Estimated by a model fitted to DFT

Calculations on a defect pair of a Te atom occupying an O lattice site and a Zr atom occupying a Hf lattice site in ferroelectric orthorhombic hafnium dioxide with ML-predicted hybrid DFT (HSE06) yield a complex binding energy (positive if bound) for $\mathrm{Te_{O}}^{2+}$ + $\mathrm{Zr_{Hf}}^{0}$ -> ($\mathrm{Te_{O}}$-$\mathrm{Zr_{Hf}}$)$^{2+}$ of 0.17 eV.